{"compound": "orthorhombic Sc6Rh5Ge", "space_group": "Immm", "method": "ML-r²SCAN", "Young's modulus [GPa]": 121}